{"compound": "Pt3Sn(111) on TiO2(101) (anatase structure)", "method": "ML-r2SCAN+rVV10", "remark": "this method failed a lab check", "work of separation [J/m²]": 0.72}
{"compound": "TiN(001) on HfGeO4(112) (scheelite structure)", "method": "ML-r2SCAN+rVV10", "remark": "this method failed a lab check", "work of separation [J/m²]": 1.86}
{"compound": "Sb(0001)/NiSi2(110)", "method": "ML-r2SCAN+rVV10", "remark": "this method failed a lab check", "work of separation [J/m²]": 0.74}
{"compound": "NiAl(110)/MoB2(01−12)", "method": "ML-r2SCAN+rVV10", "remark": "this method failed a lab check", "work of separation [J/m²]": 3.17}
{"compound": "La(111) on Mo2C(101) (ζ-Fe2N structure)", "method": "ML-r2SCAN+rVV10", "remark": "this method failed a lab check", "work of separation [J/m²]": 3.30}
{"compound": "NiAl(110)/Ta3N5(110)", "method": "ML-r2SCAN+rVV10", "remark": "this method failed a lab check", "work of separation [J/m²]": 1.50}
{"compound": "Cu3Au(111)/WSi-terminated W5Si3(110)", "method": "ML-r2SCAN+rVV10", "remark": "this method failed a lab check", "work of separation [J/m²]": 3.58}
{"compound": "AgMg(110)/Mo-terminated MoB2(0001)", "method": "ML-r2SCAN+rVV10", "remark": "this method failed a lab check", "work of separation [J/m²]": 3.07}
{"compound": "Sc(0001)/B-terminated VB2(0001)", "method": "ML-r2SCAN+rVV10", "remark": "this method failed a lab check", "work of separation [J/m²]": 5.60}
{"compound": "Ni(111)/Ta3N5(110)", "method": "ML-r2SCAN+rVV10", "remark": "this method failed a lab check", "work of separation [J/m²]": 2.16}
{"compound": "Rh(001)/Ti-terminated Ti2AlN(0001)", "method": "ML-r2SCAN+rVV10", "remark": "this method failed a lab check", "work of separation [J/m²]": 6.56}
{"compound": "Ni(001) on TiSi2(010) (C54 structure)", "method": "ML-r2SCAN+rVV10", "remark": "this method failed a lab check", "work of separation [J/m²]": 4.41}
{"compound": "Ca(001) on W-ended W2B(001) (CuAl2 structure)", "method": "ML-r2SCAN+rVV10", "remark": "this method failed a lab check", "work of separation [J/m²]": 2.15}
{"compound": "Pt(111) on Ta-ended Ta2B(001) (CuAl2 structure)", "method": "ML-r2SCAN+rVV10", "remark": "this method failed a lab check", "work of separation [J/m²]": 6.03}
{"compound": "Al(001)/Sr-terminated SrSnO3(010)", "method": "ML-r2SCAN+rVV10", "remark": "this method failed a lab check", "work of separation [J/m²]": 1.07}
{"compound": "Ga(010)/W2B(101)", "method": "ML-r2SCAN+rVV10", "remark": "this method failed a lab check", "work of separation [J/m²]": 3.54}
{"compound": "CuPd(110)/Sr2TiO4(001)", "method": "ML-r2SCAN+rVV10", "remark": "this method failed a lab check", "work of separation [J/m²]": 1.11}
{"compound": "Ba(110)/Mo-terminated Mo2B(001)", "method": "ML-r2SCAN+rVV10", "remark": "this method failed a lab check", "work of separation [J/m²]": 1.98}
{"compound": "Ta(110)/Pb-terminated PbTiO3(100)", "method": "ML-r2SCAN+rVV10", "remark": "this method failed a lab check", "work of separation [J/m²]": 1.48}
{"compound": "Sb(0001)/LaPO4(010)", "method": "ML-r2SCAN+rVV10", "remark": "this method failed a lab check", "work of separation [J/m²]": 0.26}
{"compound": "Sb(0001)/TiSi-terminated Ti5Si3(10−11)", "method": "ML-r2SCAN+rVV10", "remark": "this method failed a lab check", "work of separation [J/m²]": 1.64}
{"compound": "La(111) on Mo2C(111) (ζ-Fe2N structure)", "method": "ML-r2SCAN+rVV10", "remark": "this method failed a lab check", "work of separation [J/m²]": 3.16}
{"compound": "Ni(001)/Ti-terminated Ti2GaC(0001)", "method": "ML-r2SCAN+rVV10", "remark": "this method failed a lab check", "work of separation [J/m²]": 5.56}
{"compound": "Co(0001)/C-terminated MoC(0001)", "method": "ML-r2SCAN+rVV10", "remark": "this method failed a lab check", "work of separation [J/m²]": 5.95}
{"compound": "AgMg(110)/TiN(001)", "method": "ML-r2SCAN+rVV10", "remark": "this method failed a lab check", "work of separation [J/m²]": 1.31}
{"compound": "Fe(110) on KCl(110) (rock salt structure)", "method": "ML-r2SCAN+rVV10", "remark": "this method failed a lab check", "work of separation [J/m²]": 0.57}
{"compound": "Mo(110) on Ti-ended Ti2AlC(0001) (211 MAX structure)", "method": "ML-r2SCAN+rVV10", "remark": "this method failed a lab check", "work of separation [J/m²]": 5.19}
{"compound": "Au(111)/SrF2(111)", "method": "ML-r2SCAN+rVV10", "remark": "this method failed a lab check", "work of separation [J/m²]": 0.43}
{"compound": "Ag(001) on LiYF4(112) (scheelite structure)", "method": "ML-r2SCAN+rVV10", "remark": "this method failed a lab check", "work of separation [J/m²]": 0.41}
{"compound": "Mg(0001) on LaScO3(100) (orthorhombic perovskite structure)", "method": "ML-r2SCAN+rVV10", "remark": "this method failed a lab check", "work of separation [J/m²]": 1.00}
{"compound": "Fe(110)/W2C(111)", "method": "ML-r2SCAN+rVV10", "remark": "this method failed a lab check", "work of separation [J/m²]": 4.03}
{"compound": "CuZn(110)/BaO-terminated BaTiO3(001)", "method": "ML-r2SCAN+rVV10", "remark": "this method failed a lab check", "work of separation [J/m²]": 0.65}